{"compound": "TeOBr2", "space_group": "P21", "method": "ML-r2SCAN+rVV10", "hydrostatic bulk modulus [GPa]": 14}
{"compound": "orthorhombic LaAgTa", "space_group": "No. 44", "method": "ML-DFT-r2SCAN", "hydrostatic bulk modulus [GPa]": 76}
{"compound": "Zn2Zr3S8", "space_group": "C2/m", "method": "ML-DFT-r2SCAN", "hydrostatic bulk modulus [GPa]": 54}
{"compound": "monoclinic Zn2In2F7", "space_group": "No. 12", "method": "ML-DFT-r2SCAN", "hydrostatic bulk modulus [GPa]": 62}
{"compound": "trigonal Hf4Ta2TiRe2", "space_group": "No. 164", "method": "ML-DFT-r2SCAN", "hydrostatic bulk modulus [GPa]": 169}
{"compound": "rhombohedral ZrPd2Cr9", "space_group": "No. 166", "method": "ML-DFT-r2SCAN", "hydrostatic bulk modulus [GPa]": 101}
{"compound": "tetragonal Mg4NiGe", "space_group": "No. 125", "method": "ML-DFT-r2SCAN", "hydrostatic bulk modulus [GPa]": 59}
{"compound": "orthorhombic SrAu3In3", "space_group": "No. 59", "method": "ML-DFT-r2SCAN", "hydrostatic bulk modulus [GPa]": 72}
{"compound": "Sr2Ca2La3MgSn6Rh4", "space_group": "P-42m", "method": "ML-DFT-r2SCAN", "hydrostatic bulk modulus [GPa]": 61}
{"compound": "cubic PuP3", "space_group": "No. 221", "method": "ML-DFT-r2SCAN", "hydrostatic bulk modulus [GPa]": 93}
{"compound": "tetragonal Te5Ta4Mo", "space_group": "No. 123", "method": "ML-DFT-r2SCAN", "hydrostatic bulk modulus [GPa]": 38}
{"compound": "orthorhombic Os4ZnAl5", "space_group": "No. 47", "method": "ML-DFT-r2SCAN", "hydrostatic bulk modulus [GPa]": 215}
{"compound": "SrSc2TiO6", "space_group": "R3", "method": "ML-DFT-r2SCAN", "hydrostatic bulk modulus [GPa]": 154}
{"compound": "Zr4Pt5Zn", "space_group": "P4/mmm", "method": "ML-DFT-r2SCAN", "hydrostatic bulk modulus [GPa]": 185}
{"compound": "monoclinic KMnPO3F3", "space_group": "No. 15", "method": "ML-r2SCAN+U", "hydrostatic bulk modulus [GPa]": 36}
{"compound": "rhombohedral Zn8In9Ga4", "space_group": "No. 166", "method": "ML-DFT-r2SCAN", "hydrostatic bulk modulus [GPa]": 53}
{"compound": "trigonal LaThBi2Se2", "space_group": "No. 157", "method": "ML-r2SCAN+rVV10", "hydrostatic bulk modulus [GPa]": 57}
{"compound": "Sc5HfTi2N8", "space_group": "C2/m", "method": "ML-DFT-r2SCAN", "hydrostatic bulk modulus [GPa]": 239}
{"compound": "La2Rh3Zn", "space_group": "C2/m", "method": "ML-DFT-r2SCAN", "hydrostatic bulk modulus [GPa]": 114}
{"compound": "orthorhombic Pr4Ga3Ni4Mo", "space_group": "No. 62", "method": "ML-DFT-r2SCAN", "hydrostatic bulk modulus [GPa]": 85}
{"compound": "cubic ScTa6Ge", "space_group": "No. 210", "method": "ML-DFT-r2SCAN", "hydrostatic bulk modulus [GPa]": 171}
{"compound": "orthorhombic RbPrB12", "space_group": "No. 65", "method": "ML-DFT-r2SCAN", "hydrostatic bulk modulus [GPa]": 155}
{"compound": "monoclinic Ba7SrCa3Mg", "space_group": "No. 11", "method": "ML-DFT-r2SCAN", "hydrostatic bulk modulus [GPa]": 10}
{"compound": "tetragonal ordered Al0.5Sc0.5N", "space_group": "No. 123", "method": "ML-DFT-r2SCAN", "hydrostatic bulk modulus [GPa]": 231}
{"compound": "orthorhombic Sr2CuAl2", "space_group": "No. 71", "method": "ML-DFT-r2SCAN", "hydrostatic bulk modulus [GPa]": 38}
{"compound": "tetragonal Ca2Ag3Zn4Sb", "space_group": "No. 115", "method": "ML-DFT-r2SCAN", "hydrostatic bulk modulus [GPa]": 62}
{"compound": "Y2FeNiGe3Rh", "space_group": "P4/nmm", "method": "ML-DFT-r2SCAN", "hydrostatic bulk modulus [GPa]": 119}
{"compound": "tetragonal Ba4In2N", "space_group": "No. 141", "method": "ML-DFT-r2SCAN", "hydrostatic bulk modulus [GPa]": 29}
{"compound": "tetragonal Y2Pd2Ge", "space_group": "No. 127", "method": "ML-DFT-r2SCAN", "hydrostatic bulk modulus [GPa]": 99}
{"compound": "monoclinic Sr4Y2ReAgF20", "space_group": "No. 11", "method": "ML-DFT-r2SCAN", "hydrostatic bulk modulus [GPa]": 68}
{"compound": "orthorhombic LaZnSnAu3", "space_group": "No. 71", "method": "ML-DFT-r2SCAN", "hydrostatic bulk modulus [GPa]": 87}
{"compound": "cubic TaCr5Ru4", "space_group": "No. 198", "method": "ML-DFT-r2SCAN", "hydrostatic bulk modulus [GPa]": 192}